Surrogate-model predictions

[ML-predicted HSE06] monoclinic hafnium oxide (P21/c), Cd_Hf–Be_Hf center: association energy for Fermi energy at mid-gap (> 0 is attractive) = -0.45 eV